A fitted model's guesses for known or invented materials (not simulated directly)

Crystal & Symmetry & Case & Functional & Remark & Result \\
\hline
Dy3InO6 & Cmc21 & (010) surface, from the bulk band edges & ML-DFT-r2SCAN & 4f levels left out & ionization energy 6.91 eV \\
amorphous Zn84W12As4 oxide & - & - & ML-r²SCAN+rVV10 & a learned potential made the glass & formation energy E_f -1.71 eV per atom \\
amorphous Si72Mg10Al10Ba8 oxynitride with 23% N & - & - & ML-r²SCAN with HSE06's shift & a learned potential made the glass; this method failed a lab check & predicted Tauc optical gap 5.57 eV \\
tetragonal Zn2NiTe3Pd3O18 & I-4m2, no. 119 & - & ML-r²SCAN+U & - & conduction-band effective mass 0.91 m_e \\
Fm-3m Ni(111) on P6_422 TaGe2(0001) & - & - & ML-r²SCAN+rVV10 & this method failed a lab check & ideal work of separation 4.34 J/m² \\
tetragonal BaYF5 & P4/mmm, no. 123 & - & ML-DFT-r2SCAN & - & incompressibility 86 GPa \\
monoclinic Te6H14N4O2 & C2/c, no. 15 & - & ML-r²SCAN+rVV10 & - & shear modulus of elasticity 8.4 GPa \\
tetragonal ScPd2Ga4 & I4/mmm, no. 139 & - & ML-DFT-r2SCAN & - & intraband plasma frequency 4.83 eV \\
rhombohedral Mg2Zn3AgPb3 & R-3, no. 148 & - & ML-DFT-r2SCAN & - & predicted bandgap 0.00 eV \\
rhombohedral Ba3Lu4O9 & R3, no. 146 & Lu vacancy diffusion, ion charge: 3, path: the easiest & ML-HSE06 on a learned potential's paths & - & migration energy ΔEm 2.45 eV \\
Cr & Im-3m & dilute Te solute & ML-DFT-r2SCAN & - & solution enthalpy referenced to the pure solute element 2.24 eV \\
orthorhombic RbSeF5 & Pbcm, no. 57 & - & ML-DFT-r2SCAN & - & conduction-band effective mass 2.05 m_e \\
6H-SiC(0001)–VP interface & - & - & ML-r²SCAN with HSE06 band edges & this method failed a lab check & Ec − EF at the interface 0.75 eV \\
Fm-3m ZrO2(110) on I4/mmm Bi2O2Se(103) & - & - & ML-r²SCAN+rVV10 & this method failed a lab check & ideal work of separation 1.29 J/m² \\
Si0.09375Ge0.90625/Hg0.125Zn0.875S0.125Se0.875 on Si0.59Ge0.41(001) & - & - & ML-HSE06 + spin-orbit coupling & this method failed a lab check & CBM of Hg0.125Zn0.875S0.125Se0.875 relative to Si0.09375Ge0.90625 -0.22 eV \\
orthorhombic Ba4Si2Sn2Au3O9 & Cmce, no. 64 & - & ML-DFT-r2SCAN & - & formation energy per atom -2.34 eV per atom \\